# ML estimates for materials that may not exist (not simulated directly)

Calculations on ordered W0.1875Mo0.8125 in Pm-3m with ML-r²SCAN yield a plasma frequency of 7.32 eV.
With ML-PBEsol+U, we obtain for CaCu4Ni12O17 in P-1 an electronic permittivity of 7.29.
Calculations on TlCrSe2 in P21/c with ML-r²SCAN yield an estimated band gap of 0.54 eV.
With ML-r²SCAN+rVV10, we obtain for the Ce(111)/Ti2N(110) interface (remark: this method failed a lab check) a work of separation of 2.91 J/m².